# Predictions of a model fitted to DFT for known or invented materials

- La2Te in P-3m1, trigonal: ML-r2SCAN+rVV10 vibrational Helmholtz energy A_vib at 50 K 15.7 meV per atom
- Mg2CdSi3Ag6Se6O6 in P-1, triclinic: ML-r2SCAN vibrational Helmholtz energy A_vib at 50 K 46.1 meV per atom
- La10Ti6Cu5 in Pmmm, orthorhombic: ML-r2SCAN vibrational Helmholtz energy A_vib at 50 K 19.3 meV per atom
- Ba4Sr6Ca10As10O5 in Pnma, orthorhombic: ML-r2SCAN+rVV10 vibrational Helmholtz energy A_vib at 50 K 29.9 meV per atom
- Mg4Sc2Te4SeS2 in I4mm, tetragonal: ML-r2SCAN+rVV10 vibrational Helmholtz energy A_vib at 50 K 30.8 meV per atom
- NaSc2ZrO2N2 in R-3m: ML-r2SCAN vibrational Helmholtz energy A_vib at 50 K 64.6 meV per atom
- Sc6Ta3Sn3S8 in P21/m, monoclinic: ML-r2SCAN+rVV10 vibrational Helmholtz energy A_vib at 50 K 38.1 meV per atom
- Hf9Mo4O3 in P63/mmc, hexagonal: ML-r2SCAN vibrational Helmholtz energy A_vib at 50 K 35.8 meV per atom